Estimated by a model fitted to DFT

At the ML-r2SCAN+rVV10 level, cubic Co2MnGa (110) grown on orthorhombic GdScO3 (100) (remark: this method failed a lab check: work of separation) shows a work of separation per unit area of 2 J/m^2.
According to ML-r2SCAN+rVV10, rhombohedral Ti8C5 (01-12) grown on tetragonal K2MgH4 (001) (remark: this method failed a lab check: work of separation) has a work of separation per unit area of 0.6 J/m^2.
According to ML-r2SCAN+rVV10, tetragonal Gd2BiO2 (001) grown on orthorhombic Ru4Si3 (001) has a work of separation per unit area of 2.9 J/m^2.
According to ML-r2SCAN+rVV10, Im-3m W(111) on Fd-3m ZrW2(111) has a work of separation per unit area of 5.7 J/m^2.
According to ML-r2SCAN+rVV10, cubic LaZn (110) grown on cubic SrN2O6 (100) (remark: this method failed a lab check: work of separation) has a work of separation per unit area of 1 J/m^2.
According to ML-r2SCAN+rVV10, monoclinic CaGa4O7 (20-1) grown on hexagonal BaAl2O4 (0001) has a work of separation per unit area of 2 J/m^2.
According to ML-r2SCAN+rVV10, trigonal HfS2 (0001) grown on rhombohedral GeTe (11-20) has a work of separation per unit area of 0.3 J/m^2.
At the ML-r2SCAN+rVV10 level, P63/mmc PtSn(10-10) on I4/mmm Bi2O2Se(112) (remark: this method failed a lab check: work of separation) shows a work of separation per unit area of 1.1 J/m^2.
At the ML-r2SCAN+rVV10 level, Pnma LaBO3(101) on Pm-3m K3AuO(100) shows a work of separation per unit area of 0.6 J/m^2.
According to ML-r2SCAN+rVV10, I4/mmm Pt2Si(112) on P4mm BaTiO3(100) (remark: this method failed a lab check: work of separation) has a work of separation per unit area of 1.3 J/m^2.
According to ML-r2SCAN+rVV10, R-3m RbHoS2(0001) on P-3m1 TiS2(0001) has a work of separation per unit area of 0.4 J/m^2.
According to ML-r2SCAN+rVV10, cubic Fe (110) grown on orthorhombic SrCaGe (100) (remark: this method failed a lab check: work of separation) has a work of separation per unit area of 1.2 J/m^2.